# Approximate values from a learned model for materials that may not exist

hexagonal Ru(0001) on top of rhombohedral BaSnF6(11-20) was studied in ML-r²SCAN+rVV10 (remark: this method failed a lab check), where its work of interfacial separation equals 0.58 J/m2.

Within ML-r²SCAN+rVV10, F-43m LiZnN(110) on Fd-3m Ge(100) (remark: this method failed a lab check) is found to have a work of interfacial separation of 1.61 J/m2.

Im-3m Li(100) on P42/nmc ZrO2(100), fit 2 was studied in ML-r²SCAN+rVV10 (remark: this method failed a lab check), where its work of interfacial separation equals 1.37 J/m2.

I4/mmm La2O2Te(102) on R-3m YOF(0001), fit 2 was studied in ML-r²SCAN+rVV10 (remark: this method failed a lab check), where its work of interfacial separation equals 0.52 J/m2.

Within ML-r²SCAN+rVV10, Pnma TiSi(001) on P-3m1 CaMg2N2(0001), fit 2 (remark: this method failed a lab check) is found to have a work of interfacial separation of 1.40 J/m2.

Within ML-r²SCAN+rVV10, F-43m TbNiSb(110) on Fm-3m HfN(100) (remark: this method failed a lab check) is found to have a work of interfacial separation of 1.94 J/m2.

Within ML-r²SCAN+rVV10, R-3m CaCN2(01-12) on P63/mcm Hf5Al3N(10-10) (remark: this method failed a lab check) is found to have a work of interfacial separation of 1.22 J/m2.

F-43m InAs(110) on P21/m ZrSe3(001) was studied in ML-r²SCAN+rVV10 (remark: this method failed a lab check), where its work of interfacial separation equals 0.24 J/m2.

Within ML-r²SCAN+rVV10, tetragonal MgF2(110) on top of cubic PbS(100) (remark: this method failed a lab check) is found to have a work of interfacial separation of 0.34 J/m2.

Within ML-r²SCAN+rVV10, tetragonal TiGa3(001) on top of orthorhombic Sb2S3(100) (remark: this method failed a lab check) is found to have a work of interfacial separation of 1.32 J/m2.

Within ML-r²SCAN+rVV10, cubic LiZn(110) on top of tetragonal GeO2(110), lattice match 2 (remark: this method failed a lab check) is found to have a work of interfacial separation of 1.89 J/m2.

Within ML-r²SCAN+rVV10, Pnma Sb2S3(100) on Fm-3m PbF2(110), fit 2 (remark: this method failed a lab check) is found to have a work of interfacial separation of 0.27 J/m2.

hexagonal InN(0001)B on top of rhombohedral Al2O3(0001), lattice match 2 was studied in ML-r²SCAN+rVV10 (remark: this method failed a lab check), where its work of interfacial separation equals 1.80 J/m2.

Within ML-r²SCAN+rVV10, R-3m KNdTe2(10-14) on P-4m2 Si3Ge(112) [diamond structure (110)] (remark: this method failed a lab check) is found to have a work of interfacial separation of 0.77 J/m2.

Within ML-r²SCAN+rVV10, monoclinic Ni3Sn4(20-1) on top of orthorhombic NiGe(101) (remark: this method failed a lab check) is found to have a work of interfacial separation of 2.51 J/m2.

cubic YPt2(110) on top of cubic CaF2(110) was studied in ML-r²SCAN+rVV10 (remark: this method failed a lab check), where its work of interfacial separation equals 1.15 J/m2.

orthorhombic LaRh(111) on top of tetragonal CuInSe2(110), lattice match 2 was studied in ML-r²SCAN+rVV10 (remark: this method failed a lab check), where its work of interfacial separation equals 1.76 J/m2.

Within ML-r²SCAN+rVV10, tetragonal In(001) on top of cubic TmN(100) (remark: this method failed a lab check) is found to have a work of interfacial separation of 0.96 J/m2.

Within ML-r²SCAN+rVV10, hexagonal AlB2(0001) on top of rhombohedral B6O(01-12) (remark: this method failed a lab check) is found to have a work of interfacial separation of 3.40 J/m2.

cubic Ni3Ge(111) on top of orthorhombic ZnAs(001), lattice match 3 was studied in ML-r²SCAN+rVV10 (remark: this method failed a lab check), where its work of interfacial separation equals 1.93 J/m2.

cubic VH2(111) on top of cubic Cu(111), lattice match 2 was studied in ML-r²SCAN+rVV10 (remark: this method failed a lab check), where its work of interfacial separation equals 2.47 J/m2.

Within ML-r²SCAN+rVV10, monoclinic Ta2O5(110) on top of hexagonal In2Se3(10-10) (remark: this method failed a lab check) is found to have a work of interfacial separation of 0.71 J/m2.

P6/mmm YSi2(10-10) on Fm-3m FeN(100) was studied in ML-r²SCAN+rVV10 (remark: this method failed a lab check), where its work of interfacial separation equals 1.91 J/m2.

SiO2(001) [P41212] on top of orthorhombic AuSn4(010) was studied in ML-r²SCAN+rVV10 (remark: this method failed a lab check), where its work of interfacial separation equals 1.20 J/m2.

tetragonal Sn(110) on top of rhombohedral GeTe(11-20) was studied in ML-r²SCAN+rVV10 (remark: this method failed a lab check), where its work of interfacial separation equals 0.72 J/m2.

monoclinic Ir4Si5(001) on top of hexagonal LaBr3(11-20) was studied in ML-r²SCAN+rVV10 (remark: this method failed a lab check), where its work of interfacial separation equals 0.35 J/m2.

Within ML-r²SCAN+rVV10, orthorhombic SnWO4(010) on top of tetragonal HfSiO4(101) (remark: this method failed a lab check) is found to have a work of interfacial separation of 1.08 J/m2.

Within ML-r²SCAN+rVV10, cubic BP(110) on top of hexagonal Nb3Se4(10-10) (remark: this method failed a lab check) is found to have a work of interfacial separation of 1.24 J/m2.

Within ML-r²SCAN+rVV10, hexagonal MoTe2(0001) on top of orthorhombic BaSiN2(010), lattice match 2 (remark: this method failed a lab check) is found to have a work of interfacial separation of 0.46 J/m2.

Within ML-r²SCAN+rVV10, cubic ZnTe(100) on top of cubic ZnGa2O4(110), lattice match 3 (remark: this method failed a lab check) is found to have a work of interfacial separation of 0.92 J/m2.

Within ML-r²SCAN+rVV10, tetragonal Mn2Au(001) on top of hexagonal Ru(10-11), lattice match 2 (remark: this method failed a lab check) is found to have a work of interfacial separation of 4.36 J/m2.

Within ML-r²SCAN+rVV10, cubic TmNiSb(110) on top of orthorhombic NaMgF3(010) (remark: this method failed a lab check) is found to have a work of interfacial separation of 0.82 J/m2.